Machine-learning estimates, not calculations

{"compound": "HfSiO4", "space_group": "I41/amd", "system": "La on Si's site next to interstitial Fe", "method": "estimated DFT-HSE06", "binding energy (positive if they attract) (Fermi level at mid-gap) [eV]": 0.85}
{"compound": "monoclinic HfO2", "space_group": "P21/c", "system": "interstitial Be next to interstitial H", "method": "ML-DFT-HSE06", "binding energy (positive if they attract) (Fermi level at mid-gap) [eV]": -0.31}
{"compound": "CuAu-type In0.5Ga0.5As", "system": "Mn_Ga-Y_Ga complex, an ordered alloy", "method": "ML-predicted DFT-HSE06", "binding energy (positive if they attract) (Mn_Ga(0) + Y_Ga(0) → Mn_Ga–Y_Ga(0)) [eV]": 0.07}
{"compound": "cuprite (Cu2O)", "system": "Al_Cu-W_Cu complex", "method": "surrogate DFT-HSE06", "binding energy (positive if they attract) (Fermi level at the valence band's top) [eV]": -1.37}
{"compound": "w-AlN", "system": "Be_Al-C_i complex", "method": "ML-DFT-HSE06", "binding energy (positive if they attract) (Be_Al(-1) + C_i(-1) → Be_Al–C_i(-2)) [eV]": 0.16}
{"compound": "B4 ZnO", "system": "N_O-Sn_Zn complex", "method": "ML-DFT-HSE06", "binding energy (positive if they attract) (N_O(-1) + Sn_Zn(+2) → N_O–Sn_Zn(+1)) [eV]": 1.81}
{"compound": "beta-Ga2O3", "space_group": "C2/m", "system": "Se_O-Ga_i complex", "method": "ML-predicted DFT-HSE06", "binding energy (positive if they attract) (Se_O(0) + Ga_i(+1) → Se_O–Ga_i(+1)) [eV]": 0.34}
{"compound": "diamond-cubic Ge", "space_group": "Fd-3m", "system": "Al on Ge's site next to Pd on Ge's site", "method": "ML-estimated DFT-HSE06", "binding energy (positive if they attract) (Al_Ge(-1) + Pd_Ge(-1) → Al_Ge–Pd_Ge(-2)) [eV]": 0.03}
{"compound": "cubic InP", "space_group": "F-43m", "system": "Sr_In-Cl_i complex", "method": "ML-predicted DFT-HSE06", "binding energy (positive if they attract) (between neutral defects) [eV]": 1.68}
{"compound": "alpha-Al2O3", "space_group": "R-3c", "system": "Be_Al-Na_i complex", "method": "estimated DFT-HSE06", "binding energy (positive if they attract) (Be_Al(-1) + Na_i(+1) → Be_Al–Na_i(0)) [eV]": 1.01}
{"compound": "monoclinic ZnGaInO4", "space_group": "P2/m", "system": "Al_Ga-Na_i complex, an ordered alloy", "method": "ML-DFT-HSE06", "binding energy (positive if they attract) (Al_Ga(0) + Na_i(+1) → Al_Ga–Na_i(+1)) [eV]": 0.04}
{"compound": "bixbyite In2O3", "system": "Sc_In-O_i complex", "method": "estimated DFT-HSE06", "binding energy (positive if they attract) (Sc_In(0) + O_i(+1) → Sc_In–O_i(+1)) [eV]": 0.54}
{"compound": "antiferrodistortive TiSrO3", "system": "Al_Ti-Mn_i complex", "method": "ML-estimated DFT-HSE06", "binding energy (positive if they attract) (between neutral defects) [eV]": 2.62}
{"compound": "alpha-quartz SiO2", "system": "Cu_i-F_i complex", "method": "estimated DFT-HSE06", "binding energy (positive if they attract) (Fermi level at the conduction band's bottom) [eV]": -0.33}
{"compound": "zinc-blende GaAs", "space_group": "F-43m", "system": "Nb on Ga's site next to interstitial As", "method": "ML-predicted DFT-HSE06", "binding energy (positive if they attract) (Nb_Ga(0) + As_i(0) → Nb_Ga–As_i(0)) [eV]": 1.13}
{"compound": "baddeleyite (ZrO2)", "system": "Lu_Zr-Cr_i complex", "method": "estimated DFT-HSE06", "binding energy (positive if they attract) (between neutral defects) [eV]": 3.85}